Estimated by a model fitted to DFT

* TaSb2(10-1) (C2/m)/Na(110) (Im-3m) stack: ML-estimated r²SCAN+rVV10 work of separation per unit area 1.19 J m⁻²